Q: What does ML-r²SCAN+rVV10 give for Pd₂Bi₈NiFe (C2/m, #12)?
A: The magnetisation μ0M is 0.007 T.

Task: estimate the ML-r²SCAN + SOC result for AgLi₅P₂ (P6₃/mmc, #194).
Answer: conduction-band spin splitting Δc 0.0 meV